ML-r2SCAN predicts that a (221)-oriented surface of Pd₅CuHg₃ (space group Cmmm) has an electron work function of 4.71 eV. ML-r2SCAN predicts that a (116)-oriented surface of Zr₃Be₄B₄ (space group I4/mmm) has an electron work function of 4.07 eV. ML-r2SCAN gives the (021) surface of MgPd3 (space group Pmmn) an electron work function of 4.56 eV. ML-r2SCAN+rVV10 predicts that a (100)-oriented surface of In₈Ge₃Bi₄Te₅ (space group P4̄3m) has an electron work function of 4.37 eV. ML-PBEsol predicts that the (010) surface of Hf3Mn3V2Au28 (space group Pmn21) has an electron work function of 4.88 eV. ML-r2SCAN predicts that a (100)-oriented surface of PdSnBi (space group F4̄3m) has an electron work function of 4.29 eV. ML-r2SCAN predicts that a (213̄4)-oriented surface of Rb₈PaO₆ (space group R3̄) has an electron work function of 1.92 eV. ML-r2SCAN predicts that the (011) surface of ScWGe2 (space group Pnnm) has an electron work function of 3.90 eV. ML-r2SCAN gives the (11-20) surface of Y5TaC4 (space group R3m) an electron work function of 2.79 eV. ML-r2SCAN gives a (112̄2)-oriented surface of Hf₅AgSn₃ (space group P6₃/mcm) an electron work function of 4.04 eV. ML-r2SCAN predicts that a (170)-oriented surface of TmMgCo (space group Cmcm) has an electron work function of 3.50 eV. ML-r2SCAN gives a (202̄1)-oriented surface of Hf₂Al₃SiMo₃ (space group P6̄m2) an electron work function of 4.22 eV. ML-r2SCAN predicts that a (131)-oriented surface of Zr₆Co₇Sn₆ (space group C222) has an electron work function of 4.08 eV. ML-PBEsol predicts that a (101̄2)-oriented surface of AlPb₆O₃ (space group P6₃/mmc) has an electron work function of 3.81 eV. ML-r2SCAN gives a (102)-oriented surface of ScPt₃Zn₂ (space group P4/mmm) an electron work function of 4.39 eV. ML-r2SCAN gives a (111)-oriented surface of LaMn₂C₂ (space group Fddd) an electron work function of 2.59 eV.